Estimates, from a fitted model

ML-estimated forbidden gap [eV]
SrLi₂Si 0.89
Mn₃ErCl₆Si₁₈ 0.94
TmOCl₀.₁₈Br₀.₈₂ 5.60
Ge₀.₉Bi₀.₁Te 0.57
Hg0.75Al0.105In1.995Li0.2Te4 1.01
KBrO2 (P3121) 2.99
EuAg₀.₀₈Cu₁.₉₂GeSe₄ (Ama2) 1.83
Ag₀.₁₅Cu₀.₈₅LaS₃ 1.46
BaGe₂Se₅ 2.05
ReSrH₉ 3.73
Na₆YbB₃O₉ 3.67
Sn₀.₈₈Ge₀.₁₂Se 0.85
ZnC2(ON)2 4.98
Co₀.₀₂MnO₂ 0.97
Sn0.1Ge0.9Se 1.08
K₂O₆SiTe 4.30
nickel chlorate (Ni(ClO₃)₂) 4.60
rhodium(III) bromide (RhBr₃) 1.50
Ca₀.₇Ba₀.₃Se 3.65
Li₆Zn₃Sn₃Pt₂O₁₆ 2.75
LiFeAs₂O₇ 2.50
tellurium tetrabromide (TeBr₄) 2.41
N₂H₈IrCl₁.₅I₄.₅ 1.50
Rb₀.₉₈Cs₀.₀₂H₂Br₃O₉ 5.15
CeBiP2O8 (I41/amd) 3.21
Ba₄Ga₄TiSe₁₂ 1.71
SrFe₃Se₄ 0.49
K7La3Ag8Se12 2.00
RbSrSc₅Se₉ 1.42
As2I9Rb3 1.95
CsAsSeO₅ 4.51